Approximate values: calculated results with some random noise added.

Using approximate HSE06+SOC, we find that the valence-band offset (In0.6875Ga0.3125As minus In0.625Al0.375As) for the interface of InGaAs (68.75% In) with InAlAs (62.5% In), (001) orientation, at the in-plane lattice constant of InP is 0.07 eV.
For Al_Zr-C_O in m-zirconium dioxide, we find the approximate HSE06 metastable (0/-) charge transition level above the VBM to be 3.90 eV.
At the approximate r2SCAN level, the Em (3D, upper bound) for vacancy-assisted diffusion of substitutional sulfur on oxygen sites in TiO2 (titania) (P4_2/mnm, rutile, q=+2) is about 1.29 eV.
For a system consisting of Vac_Si-F_i in 4H-silicon carbide (remark: v_Si–F_i(+1) can rearrange into a lower defect; v_Si–F_i can rearrange into a lower defect; v_Si can rearrange into a lower defect), the approximate HSE06 pairing energy for EF at the VBM (positive means attraction) is 3.71 eV.
